C16H15AgClN3 in P-1, no. 2 / ML-r2SCAN+rVV10 shifted to the HSE06 gap / Abbe coefficient: 17.5
CaMgGa4 in Immm, no. 71 / ML-r²SCAN / imaginary part of the interband dielectric function at 0.5 eV: 27.7
K15Li2AgSb6 in P-1, no. 2 / ML-r2SCAN+rVV10 / density: 2.67 g/cm^3
K2Al4O7 in P-1, no. 2 / ML-r2SCAN shifted to the HSE06 gap / Abbe coefficient: 70
BaNbAsO6 in P312, no. 149 / ML-r²SCAN / universal anisotropy index A^U: 1.61
YIr3Ga7 in R-3c, no. 167 / ML-r²SCAN / minimum plasma energy ħω_p: 2.71 eV
UO2(SeO4) in P21/c / ML-r²SCAN / K/μ: 1.258
B4H10TeS2Br4 in P1 / ML-r2SCAN+rVV10 / estimated minimum vertical band gap in the presence of SOC: 2.92 eV
HfVP4 in Amm2, no. 38 / ML-r²SCAN / density: 6.31 g/cm^3
Sr3AuIn in P1, no. 1 / ML-r²SCAN / average imaginary part of the interband relative permittivity (800–2500 nm): 33.7
Cs3Hg2F7 in I4/mmm, no. 139 / ML-r2SCAN shifted to the HSE06 gap / ideal solar cell efficiency for a 0.5 μm thick absorber with direct absorption only: 0.0 %
CsZnAg3F12 in R3m, no. 160 / ML-r²SCAN / speed of sound (transverse waves): 1.76 km s⁻¹